Source of all values: a machine-learned model estimating the named method's output, not calculations or measurements. Some random noise has been added.

Next is ruthenium at an interstitial site at the interface between amorphous Sc0.9Hf0.1O1.55 and Si(100) (remark: an idealized interface; a learned potential made the glass), where surrogate DFT-r2SCAN puts the segregation energy (minimum dopant energy over interface sites minus its energy within the semiconductor) at about 0.0 eV.
With the surrogate DFT-r2SCAN functional, the dopant segregation energy (best interface site relative to the semiconductor interior, negative if the interface is preferred) for one hafnium atom in an interstitial position at the interface of Ge(111) with an overlayer of Y (remark: an idealized interface) works out to -1.33 eV.
For an extra manganese atom between lattice sites at the interface that SiGe(110) forms with Zr2Si (relaxed from COD 2310931) (remark: an idealized interface), the surrogate DFT-r2SCAN interface segregation energy is -1.8 eV.
When substitutional sulfur at the CoSi2 (fluorite type)/Si(111) interface (remark: an idealized interface) is treated with surrogate DFT-r2SCAN, the interface segregation energy (lowest-energy interface site minus semiconductor bulk site) is about -1.7 eV.
The bulk-to-interface transfer energy (dopant energy at the best interface site minus that in the semiconductor) obtained with surrogate DFT-r2SCAN for zinc substituting for Si at the TiPdGe/Si(100) interface (remark: an idealized interface) is -1.8 eV.
In surrogate DFT-r2SCAN, the segregation energy (energy change on moving the dopant from inside the semiconductor to its most stable interface site) associated with Sn on Si(110) with the oxygen interstitial at the interface (remark: an idealized interface) is 0.0 eV.
The best-site segregation energy for one cobalt atom in an interstitial position at the junction of TiIr and Ge(100) (remark: an idealized interface), according to surrogate DFT-r2SCAN, is -1.4 eV.
The surrogate DFT-r2SCAN energy of segregation (dopant at the optimal interface site minus dopant in the semiconductor) for a single sulfur atom replacing Si at the junction of Pd and SiGe(100) (remark: an idealized interface) is -2.2 eV.
Note that the surrogate DFT-r2SCAN segregation energy (minimum dopant energy over interface sites minus its energy within the semiconductor) for bismuth occupying one Ge site in the interfacial region of VGe2/Ge(110) (remark: an idealized interface) is about -1.4 eV.
